Machine-learned estimates follow: all values approximate what the named method would give, and none is a calculation or measurement. Some random noise has been added.

Note that the ML-HSE06 binding energy (cost of moving the two defects far apart, all species neutral) for the first-neighbour pair formed by the F-on-Ge substitution and C at an interstitial site in SiGe (F-43m) is about 3.6 eV.
For the vacancy-centred NAl3V cluster in germanium (remark: all defects neutral), the ML-HSE06 total binding energy is about 3.2 eV.
The ML-HSE06 value of the binding energy of the added interstitial for a single BiV defect in silicon after capturing the Ag interstitial (remark: all defects neutral) is 3.6 eV.
Within the ML-HSE06 approximation, the binding energy (energy released when two neutral defects form a neutral pair) for F on the Si sublattice immediately neighbouring one Ru atom in an interstitial position in silicon takes the value about 3.1 eV.
ML-HSE06 puts the incremental binding energy (separate cluster and interstitial minus the combined complex, all neutral) for vanadium at an interstitial site attached to a vacancy with four As on neighbouring lattice sites in Si at 1.3 eV.
As for the 1NN complex of Fe substituting for Si with one H atom in an interstitial position in SiGe (remark: all defects neutral), the pairwise binding energy with ML-HSE06 comes out at 2.1 eV.
Within the ML-HSE06 approximation, the attachment energy (one extra neutral interstitial joining a neutral cluster, positive if bound) for an extra B atom between lattice sites trapped by a cluster of two C substituted next to a vacancy in Ge takes the value 5.73 eV.
For a defect pair in Si with one Pd atom in an interstitial position next to a substitutional Zn atom, the binding energy (neutral pair relative to its separate neutral parts, positive if bound) at the ML-HSE06 level of theory is 1.8 eV.
Result for one Ga atom in place of a host Ge atom and an extra Zn atom between lattice sites in adjacent positions in the germanium lattice, ML-HSE06 level, defect-pair binding energy (all species neutral, positive for attraction): 1.4 eV.
The predicted interstitial detachment energy (cost of moving the added interstitial far from the cluster, all species neutral) for interstitial N trapped by a complex of one vacancy and two B on adjoining lattice sites in Ge (Fd-3m), using ML-HSE06, is 3.4 eV.
For the defect in Si (Fd-3m) made by adding the Hf interstitial to the Ge3V complex, the ML-HSE06 interstitial binding energy (relative to the existing neutral cluster and a distant neutral interstitial, positive if bound) is 3.4 eV.
With exchange and correlation described by ML-HSE06, the capture energy (drop in energy on adding one neutral interstitial to the neutral cluster) for O at an interstitial site trapped by a single As2V defect in Si (Fd-3m) is 2.6 eV.
At the ML-HSE06 level, the cluster binding energy (isolated neutral vacancy and dopants minus the neutral cluster) for a dopant-vacancy complex of composition Bi2Te2V in Si (Fd-3m) is about 9.17 eV.
We report the ML-HSE06 incremental interstitial binding energy for an extra Cl atom between lattice sites bound to a complex of one vacancy and one Mg on adjoining lattice sites in Ge (remark: all defects neutral) as 2.7 eV.
When one H atom in place of a host Ge atom and one Sr atom in place of a host Ge atom on neighbouring sites in Ge is treated with ML-HSE06, the binding energy (energy released when two neutral defects form a neutral pair) is 2.5 eV.
Turning to Ta at an interstitial site immediately neighbouring the Ni_i defect in SiGe (F-43m), the ML-HSE06 pair stabilization energy (energy saved by combining two neutral defects into a neutral complex) amounts to 1.03 eV.
Method: ML-HSE06; property: pairing energy (isolated neutral defects minus neutral pair, positive if bound); structure: Co substituting for Ge with an extra Li atom between lattice sites as its nearest neighbour in germanium; value: 1.5 eV.
